N on Te's site in KLiThTe3 [Cmcm] was studied in ML-r²SCAN+rVV10 with HSE06 band edges (remark: further charges may be stable), where its (0/-1) level relative to the valence band maximum equals 0.3 eV.